Surrogate-model predictions

| Compound | Symmetry | Case | Functional | Remark | Result |
|---|---|---|---|---|---|
| 4H-SiC | P6_3mc | B_{Si}–Zn_{C} | estimated HSE06 | shallow levels aren't counted | (-3/-2) triple acceptor level above the valence band 2.85 eV |
| c-BN | - | Be_{B}–K_{B} | surrogate HSE06 | shallow levels aren't counted | (0/+1) donor level above the valence band 0.93 eV |
| ordered Hf0.5Zr0.5O2 | Pc | Ca_{Hf}–Cr_{i}, chemically ordered alloy | ML-estimated HSE06 | shallow levels aren't counted | (-1/0) acceptor level above the valence band 3.31 eV |
| ZrSiO4 | I4_1/amd | Be_{Zr}–Be_{i} | ML-HSE06 | shallow levels aren't counted | (0/+1) donor level above the valence band 0.46 eV |
| wurtzite AlN | P63mc | S on N's site next to interstitial Fe | surrogate HSE06 | shallow levels aren't counted | (+1/+2) double donor level above the valence band 2.61 eV |
| baddeleyite (ZrO2) | - | Nb_{Zr}–C_{i} | ML-predicted HSE06 | shallow levels aren't counted | (+1/+5) transition level above the valence band 2.62 eV |
| wurtzite BeO | P6_3mc | Na_{Be}–Ti_{Be} | estimated HSE06 | shallow levels aren't counted | (0/+1) donor level above the valence band 4.65 eV |
| fluorite CeO2 | - | As_{O}–La_{Ce} | ML-HSE06 | shallow levels aren't counted | (+2/+4) transition level above the valence band 1.65 eV |
| diamond (C) | - | Cl_{i}–Mn_{i} | surrogate HSE06 | shallow levels aren't counted | (0/+1) donor level above the valence band 3.56 eV |
| monoclinic HfO2 | P21/c | Ba on Hf's site next to Cu on Hf's site | ML-predicted HSE06 | shallow levels aren't counted | (-3/-2) triple acceptor level above the valence band 2.14 eV |
| hexagonal La2O3 | P-3m1 | interstitial Co next to interstitial Mn | surrogate HSE06 | shallow levels aren't counted | (+1/+2) double donor level above the valence band 3.4 eV |
| alpha-Al2O3 | R-3c | Mn on Al's site next to Ti on Al's site | ML-estimated HSE06 | shallow levels aren't counted | (-1/0) acceptor level above the valence band 4.61 eV |